Estimated by a model fitted to DFT

estimated r2SCAN+rVV10 gives Fm-3m Pb(111) on I4/mmm TiH2(101) an ideal work of separation (W_sep) of 1.12 J m-2.
estimated r2SCAN+rVV10 gives P63/mmc PdTe(0001) on P4/mmm MnPt(101) an ideal work of separation (W_sep) of 2.18 J m-2.
estimated r2SCAN+rVV10 gives cubic Ir(111) on L10 NbIr(110) an ideal work of separation (W_sep) of 5.75 J m-2.
estimated r2SCAN+rVV10 predicts that a V(110)/CdF₂(110) stack (remark: this method failed a lab check: a work of adhesion's change between two substrates) has a separation work of 2.8 J m-2.
estimated r2SCAN+rVV10 predicts that orthorhombic LaYO₃(001) on cuprite Cu₂O(110) has an ideal work of separation (W_sep) of 1.76 J m-2.
estimated r2SCAN+rVV10 gives cubic YB₆(111) on L12 ThRh₃(100) an ideal work of separation (W_sep) of 3.98 J m-2.
estimated r2SCAN+rVV10 predicts that Cmm2 V2MoO8(010) on P63mc ZnS(10-10) has an ideal work of separation (W_sep) of 0.98 J m-2.
estimated r2SCAN+rVV10 predicts that γ′-Cu₃Al(100) on marcasite-type OsSb₂(010) (remark: this method failed a lab check: work of separation) has an ideal work of separation (W_sep) of 1.8 J m-2.
estimated r2SCAN+rVV10 gives a Re(0001)/YB₂(10−11) stack (remark: this method has passed no lab check, and failed one on pairs that react) a separation work of 3.91 J m-2.
estimated r2SCAN+rVV10 gives a Ni(111)/NbN(110) stack (remark: this method has passed no lab check, and failed one on pairs that react) a separation work of 3.62 J m-2.
estimated r2SCAN+rVV10 predicts that P21/m MoTe2(001) on Fm-3m Cs2ZrCl6(111) (remark: this method failed a lab check: work of separation) has an ideal work of separation (W_sep) of 0.24 J m-2.
estimated r2SCAN+rVV10 predicts that trigonal La₂O₂S(0001) on cubic ZnSe(111)A has an ideal work of separation (W_sep) of 0.88 J m-2.